Properties predicted by machine learning for real and hypothetical materials

ML-r2SCAN run on amorphous Fe67B22P11 (remark: a learned potential made the glass) finished: density = 6.95 g/cm³
ML-r2SCAN+rVV10 run on a-W0.79Al0.21O2.685 (remark: a learned potential made the glass) finished: density = 5.04 g/cm³
ML-r2SCAN+rVV10 run on a-WO3-SnO2 (37 mol% SnO2, balance WO3) (remark: a learned potential made the glass) finished: density = 5.88 g/cm³
ML-r2SCAN+rVV10 run on amorphous Si38Mg33N29 oxide (remark: a learned potential made the glass) finished: density = 2.92 g/cm³
ML-r2SCAN+rVV10 run on amorphous Hf55Ta26La14Al5 oxide (remark: a learned potential made the glass) finished: density = 8.37 g/cm³
ML-r2SCAN+rVV10 run on amorphous Ag89Zn11 oxide (remark: a learned potential made the glass) finished: density = 7.56 g/cm³
ML-r2SCAN+rVV10 run on amorphous Ge25Te49Se26 (remark: a learned potential made the glass) finished: density = 5.00 g/cm³
ML-r2SCAN run on P8Si17Ta25W50 metallic glass (remark: a learned potential made the glass) finished: density = 15.18 g/cm³
ML-r2SCAN+rVV10 run on amorphous Al35Sn28Te37 (remark: a learned potential made the glass) finished: density = 4.96 g/cm³
ML-r2SCAN+rVV10 run on a-Na2O-Al2O3-ZnO (34.7 mol% ZnO and 20.7 mol% Al2O3, balance Na2O) (remark: a learned potential made the glass) finished: density = 3.26 g/cm³
ML-r2SCAN+rVV10 run on amorphous Hf53Zr25Ti22 oxide (remark: a learned potential made the glass) finished: density = 7.37 g/cm³
ML-r2SCAN+rVV10 run on a-As46In16S38 (remark: a learned potential made the glass) finished: density = 4.28 g/cm³
ML-r2SCAN+rVV10 run on a-TiO2-HfO2-La2O3 (34 mol% HfO2 and 3.1 mol% La2O3, balance TiO2) (remark: a learned potential made the glass) finished: density = 6.03 g/cm³
ML-r2SCAN+rVV10 run on amorphous Zn83Si17 oxide (remark: a learned potential made the glass) finished: density = 4.87 g/cm³
ML-r2SCAN+rVV10 run on amorphous La91Pt9 oxide (remark: a learned potential made the glass) finished: density = 6.41 g/cm³
ML-r2SCAN+rVV10 run on a-Ta2O5-Bi2O3-Al2O3-WO3 (17.9 mol% Bi2O3, 11.3 mol% WO3 and 8.5 mol% Al2O3, balance Ta2O5) (remark: a learned potential made the glass) finished: density = 7.41 g/cm³
ML-r2SCAN run on Al8B30Mo49Ni13 metallic glass (remark: a learned potential made the glass) finished: density = 8.26 g/cm³
ML-r2SCAN+rVV10 run on a-Y0.62La0.31Bi0.07O1.5 (remark: a learned potential made the glass) finished: density = 5.77 g/cm³
ML-r2SCAN+rVV10 run on a-Ge27S38Te35 (remark: a learned potential made the glass) finished: density = 4.10 g/cm³
ML-r2SCAN+rVV10 run on a-Ga2O3-SnO2-ZnO-Al2O3 (24.8 mol% Ga2O3, 22.8 mol% ZnO and 9.4 mol% Al2O3, balance SnO2) (remark: a learned potential made the glass) finished: density = 5.59 g/cm³
ML-r2SCAN+rVV10 run on amorphous Al76Zr16Ta8 oxide (remark: a learned potential made the glass) finished: density = 4.21 g/cm³
ML-r2SCAN+rVV10 run on amorphous Sn56In27Bi17 oxide (remark: a learned potential made the glass) finished: density = 6.99 g/cm³
ML-r2SCAN run on Cu33Ni51Si16 metallic glass (remark: a learned potential made the glass) finished: density = 8.26 g/cm³
ML-r2SCAN+rVV10 run on a-Si0.67La0.33OxNy (N/(N+O) = 0.25) (remark: a learned potential made the glass) finished: density = 4.13 g/cm³
ML-r2SCAN run on amorphous Si41Fe22P33Zr4 (remark: a learned potential made the glass) finished: density = 4.50 g/cm³
ML-r2SCAN+rVV10 run on a-Ta2O5-ZrO2 (48.1 mol% Ta2O5, balance ZrO2) (remark: a learned potential made the glass) finished: density = 7.02 g/cm³
ML-r2SCAN+rVV10 run on a-P2O5-ZnO (42.9 mol% P2O5, balance ZnO) (remark: a learned potential made the glass) finished: density = 3.29 g/cm³
ML-r2SCAN+rVV10 run on a-Si0.83Mg0.17OxNy (N/(N+O) = 0.38) (remark: a learned potential made the glass) finished: density = 2.72 g/cm³
ML-r2SCAN+rVV10 run on amorphous SnO2/In2O3/Ga2O3-doped ZnO (11.8 mol% SnO2, 4.3 mol% In2O3 and 3.2 mol% Ga2O3) (remark: a learned potential made the glass) finished: density = 5.87 g/cm³
ML-r2SCAN+rVV10 run on a-La0.36Zr0.3Sr0.18Y0.16OxNy (N/(N+O) = 0.29) (remark: a learned potential made the glass) finished: density = 5.44 g/cm³
ML-r2SCAN+rVV10 run on a-Ag6La21S26Se47 (remark: a learned potential made the glass) finished: density = 5.16 g/cm³
ML-r2SCAN+rVV10 run on a-S39Sb24Se37 (remark: a learned potential made the glass) finished: density = 4.12 g/cm³